Approximate values from a learned model (not simulated directly).

Calculations on In₂Si₂O₅(OH)₄ (space group P1) with ML-r²SCAN+rVV10 yield a F_vib(298 K) of 118 meV/atom.